A fitted model's guesses for known or invented materials (not calculations):

ML-r²SCAN0 gives Ca24Sr11MgO36 (#6) an enthalpy of formation of -3.1 eV atom⁻¹.

ML-DFT-r2SCAN gives Y3Ti2N4(0 0 1) surface (#12) a work function of 3.4 eV.